Estimated by a model fitted to DFT

Crystal	Functional	Remark	Result
Ni₂In₃ (10-10) with a Nb₂GaC (0001) overlayer	surrogate r2SCAN+rVV10	-	interface separation energy 3.9 J/m²
Cmcm Sr2Ta2O7(010) on Fm-3m NaCl(110)	surrogate r2SCAN+rVV10	-	interface separation energy 0.7 J/m²
LaSeF (0001) with a CaMg₂Bi₂ (0001) overlayer	surrogate r2SCAN+rVV10	-	interface separation energy 0.8 J/m²
Ag₃Sn (100) with a Fe (111) overlayer	surrogate r2SCAN+rVV10	-	interface separation energy 2.6 J/m²
Tl₂O (0001) with a TaMoN (001) overlayer	surrogate r2SCAN+rVV10	this method failed a lab check: work of separation	interface separation energy 1 J/m²
ZnGa₂O₄ (100) with a Rh (100) overlayer	surrogate r2SCAN+rVV10	this method failed a lab check: work of separation	interface separation energy 2.2 J/m²
R-3m HgIn(01-12) on Pm-3n Mo3Ge(100)	surrogate r2SCAN+rVV10	-	interface separation energy 2.5 J/m²
RbO (011) with a TaB₂ (10-11) overlayer	surrogate r2SCAN+rVV10	this method failed a lab check: work of separation	interface separation energy 0.5 J/m²
Ir₃Si₄ (100) with a NiGe (101) overlayer	surrogate r2SCAN+rVV10	-	interface separation energy 3 J/m²
BeO (11−20) with a Pd (111) overlayer	surrogate r2SCAN+rVV10	this method failed a lab check: a work of adhesion's change between two substrates	work of interfacial separation per unit area 1 J/m²
MgSc₂S₄ (100) with a RbLaO₂ (10-14) overlayer	surrogate r2SCAN+rVV10	-	interface separation energy 1.1 J/m²
CsF (100) with an InGaO₃ (11-20) overlayer	surrogate r2SCAN+rVV10	-	interface separation energy 0.9 J/m²
Pm-3m RuAl(110) on I4/mmm Ca4As2O(001)	surrogate r2SCAN+rVV10	this method failed a lab check: work of separation	interface separation energy 1.4 J/m²
PtGe₂ (110) with an Al (111) overlayer	surrogate r2SCAN+rVV10	-	interface separation energy 1.5 J/m²
AgCl (100) with a HfMo₂ (111) overlayer	surrogate r2SCAN+rVV10	this method failed a lab check: work of separation	interface separation energy 2.9 J/m²
Ti₅Si₃ (0001) with a TaN (11-20) [P-6m2] overlayer	surrogate r2SCAN+rVV10	-	interface separation energy 4 J/m²
CaZnF₄ (001) with a BaMg₂P₂ (0001) overlayer	surrogate r2SCAN+rVV10	-	interface separation energy 1 J/m²
Fm-3m Pt(100) on P42/mnm IrO2(101)	surrogate r2SCAN+rVV10	-	interface separation energy 2.7 J/m²
Fm-3m Ni(111) on I4/mcm Zr2Ni(101)	surrogate r2SCAN+rVV10	-	interface separation energy 4.2 J/m²
ε-GaSe (0001) with a Cu₂GeTe₃ (101) overlayer	surrogate r2SCAN+rVV10	this method failed a lab check: work of separation	interface separation energy 0.3 J/m²
TeO₃ (0001) with a Ta₂C (0001) overlayer	surrogate r2SCAN+rVV10	this method failed a lab check: work of separation	interface separation energy 7.6 J/m²
TiSi₂ (001) [Fddd] with a RuB₂ (100) overlayer	surrogate r2SCAN+rVV10	-	interface separation energy 3.8 J/m²
Pm-3n W(100) on Cmcm YGe3(010)	surrogate r2SCAN+rVV10	-	interface separation energy 4.1 J/m²
P213 RhSi(100) on R-3m AgScO2(01-12)	surrogate r2SCAN+rVV10	this method failed a lab check: work of separation	interface separation energy 1.6 J/m²
Ti-terminated TiB₂ (0001) with a Cu₃Au (111) overlayer	surrogate r2SCAN+rVV10	this method has passed no lab check, and failed one on pairs that react	work of interfacial separation per unit area 4.2 J/m²
Ce(001) on BaWO4(101) (scheelite structure)	surrogate r2SCAN+rVV10	this method failed a lab check: a work of adhesion's change between two substrates	work of interfacial separation per unit area 0.8 J/m²
K₂MgH₄ (001) with a K (100) overlayer	surrogate r2SCAN+rVV10	this method failed a lab check: work of separation	interface separation energy 0.2 J/m²
CsBr (110) with a CaTiO₃ (001) overlayer	surrogate r2SCAN+rVV10	-	interface separation energy 0.4 J/m²
Fm-3m PrH2(110) on Pnma SrNbO3(100)	surrogate r2SCAN+rVV10	-	interface separation energy 2.1 J/m²
Li₂ZrF₆ (20-21) with a Pt₂B (0001) overlayer	surrogate r2SCAN+rVV10	this method failed a lab check: work of separation	interface separation energy 0.3 J/m²
RuAl(110) on SrO-ended SrTiO3(001) (cubic perovskite structure)	surrogate r2SCAN+rVV10	this method failed a lab check: a work of adhesion's change between two substrates	work of interfacial separation per unit area 0.8 J/m²
AlB₂ (10-12) with a bcc W (110) overlayer	surrogate r2SCAN+rVV10	-	interface separation energy 4.1 J/m²